Read every value below as a machine-learned estimate of what the stated method would give, not as a calculation or measurement. Some random noise has been added.

System: a nearest-neighbor P_O–Pt_Si pair in zircon-type ZrSiO₄; functional: ML-predicted DFT-HSE06; complex binding energy (positive means attraction) for neutral pair from neutral constituents: 3.8 eV.
With exchange and correlation described by ML-predicted r2SCAN+rVV10, the interfacial work of separation for Ir(111) deposited over 10.3 atoms of C per square nanometre on KCl(001) (rock salt type) (remark: this method failed a lab check: a work of adhesion's change between two substrates) is 0.5 J m⁻².
Our ML-predicted DFT-r2SCAN estimate of the best-site segregation energy (interface minus semiconductor interior) for the TiNi$_2$Ga/Si(100) heterointerface hosting one Ga atom in place of a host Si atom (remark: an idealized interface) is about -0.9 eV.
The interfacial segregation energy (energy at the preferred interface site, taking the semiconductor interior as zero) obtained with ML-predicted DFT-r2SCAN for Be on the Si sublattice at the Nb$_3$Au$_2$/SiGe(110) interface (remark: an idealized interface) is -1.4 eV.
The short answer is that the ML-predicted DFT-r2SCAN interfacial work of separation (both surfaces relaxed, impurity retained by the one that binds it more strongly) for the In(101)/HfC(001) (rock salt type) interface after the addition of 0.58 ML of B (remark: not checked against measurements) is 1.5 J m⁻².
Estimated segregation energy (minimum dopant energy over interface sites minus its energy within the semiconductor) for N occupying one Si site at the interface between Lu (hcp) and Si(100) (remark: an idealized interface) (ML-predicted DFT-r2SCAN): -3.3 eV.
The ML-predicted DFT-HSE06 E_bind (neutral defects, isolated defects minus complex) for a complex of an interstitial niobium atom and a nitrogen vacancy in h-boron nitride is about 3.6 eV.
The attachment energy (one extra neutral interstitial joining a neutral cluster, positive if bound) obtained with ML-predicted DFT-HSE06 for the Pd_i defect bound to a cluster of three In substituted next to a vacancy in Ge is about 1.9 eV.
For an interface between TiSi and SiGe(110) containing a single Sn atom replacing Si (remark: an idealized interface), ML-predicted DFT-r2SCAN gives the minimum segregation energy (interface minus semiconductor interior, at the most favourable site) as -0.4 eV.
System: S_O–Nb_i in anatase TiO2; functional: ML-predicted DFT-HSE06; pairing energy for neutral defects (isolated defects minus complex): about 0.47 eV.
With ML-predicted DFT-r2SCAN, the interfacial segregation energy (energy at the preferred interface site, taking the semiconductor interior as zero) for a single Cu interstitial at the junction of Ag and Ge(100) (remark: an idealized interface) is -1.5 eV.
The ML-predicted DFT-HSE06 functional places the binding energy of the complex (neutral pair from neutral constituents, positive if bound) for a defect pair of zirconium incorporated on the tin sublattice and interstitial sodium in rutile tin(IV) oxide (P4_2/mnm, no. 136) at 0.6 eV.
For the binding energy (energy cost of separating the pair) for neutral defects for barium on the tungsten site neighboring an interstitial scandium atom in 2H-tungsten(IV) sulfide (P6_3/mmc), the ML-predicted DFT-HSE06 value is about 1.9 eV.
The ML-predicted DFT-r2SCAN result for the best-site segregation energy (interface minus semiconductor interior) of the Na_i defect at the interface of SiGe(100) with an overlayer of CaGe (remark: an idealized interface) is -0.8 eV.
When substitutional In at the junction of Cr and Si(100) (remark: an idealized interface) is treated with ML-predicted DFT-r2SCAN, the dopant segregation energy (best interface site relative to the semiconductor interior, negative if the interface is preferred) is about -1.38 eV.
The table lists the ML-predicted DFT-HSE06 binding energy (energy released on pairing) for neutral pair from neutral constituents for Sb on Ge's site next to interstitial Au in diamond-cubic Ge (Fd-3m) as 0.72 eV.
